Ta6RuAl [Pm-3, #200] by ML-DFT (r2SCAN) => Debye characteristic temperature 339 K
K2PuO4 [I4/mmm, #139] by ML-r2SCAN+U => Debye characteristic temperature 310 K
Li5Ca11Ga2As11 [Pmma, #51] by ML-DFT (r2SCAN) => Debye characteristic temperature 362 K
CaMn2Al9 [P6/mmm] by ML-DFT (r2SCAN) => Debye characteristic temperature 531 K
Si2SnTe4 [C2/m] by ML-r2SCAN+rVV10 => Debye characteristic temperature 173 K
ordered Sr1.5Ca0.5Si0.75Ge0.25Rh2 [Immm, #71] by ML-DFT (r2SCAN) => Debye characteristic temperature 264 K
Ac2Zn2Te [R-3m, #166] by ML-DFT (r2SCAN) => Debye characteristic temperature 203 K
ZrMg3 [Fm-3m] by ML-DFT (r2SCAN) => Debye characteristic temperature 390 K
HfCoPt [Cmcm, #63] by ML-DFT (r2SCAN) => Debye characteristic temperature 298 K
CaIn3SbMo2O12 [Fddd, #70] by ML-r2SCAN+U => Debye characteristic temperature 542 K
MnPd5 [Cmmm, #65] by ML-DFT (r2SCAN) => Debye characteristic temperature 320 K
Y8Zr16CuPN24 [P3m1, #156] by ML-DFT (r2SCAN) => Debye characteristic temperature 635 K
IrAu6Cu [I4/mmm, #139] by ML-DFT (r2SCAN) => Debye characteristic temperature 168 K
Ra3CdNb2O9 [P-3m1, #164] by ML-DFT (r2SCAN) => Debye characteristic temperature 390 K
Ni2IrRuRh4 [Pmmm] by ML-DFT (r2SCAN) => Debye characteristic temperature 471 K
Ga3Br8 [R-3m] by ML-r2SCAN+rVV10 => Debye characteristic temperature 133 K